crystal	space group	method	index of refraction at 589 nm
HgSn2Ga6BaS15	P61	ML-r2SCAN+rVV10 shifted to the HSE06 gap	2.52
Al5La3O12	Ia-3d	ML-r2SCAN shifted to the HSE06 gap	1.86
TaTeCl9	P-1	ML-r2SCAN+rVV10 shifted to the HSE06 gap	2.17
Pb6Rh2Ni4O15	Pnma	ML-r2SCAN+U shifted to the HSE06 gap	2.97
SnCr2BaS5	P-1	ML-r2SCAN shifted to the HSE06 gap	3.24
Na3KCsF5	Ibam	ML-r2SCAN shifted to the HSE06 gap	1.44
C10H7N3O5Zn	Cc	ML-r2SCAN+rVV10 shifted to the HSE06 gap	1.81
CuCa2Cl5	P-1	ML-r2SCAN+rVV10 shifted to the HSE06 gap	1.75
ordered RbCl0.6Br0.4	P1	ML-r2SCAN+rVV10 shifted to the HSE06 gap	1.59
NiCu2F9	P321	ML-r2SCAN shifted to the HSE06 gap	2.64
YBiS3	R3m	ML-r2SCAN+rVV10 shifted to the HSE06 gap	3.15
Cs4La3BiS8	R-3m	ML-r2SCAN shifted to the HSE06 gap+SOC	2.47
Zr7C21N16	P-1	ML-r2SCAN+rVV10 shifted to the HSE06 gap	2.45
La2CoTiO6	P21/c	ML-r2SCAN+U shifted to the HSE06 gap	2.25
SrB2C2	I4/mcm	ML-r2SCAN shifted to the HSE06 gap	3.22
C8H26Cl6O4S4Te	P-1	ML-r2SCAN shifted to the HSE06 gap+SOC	1.88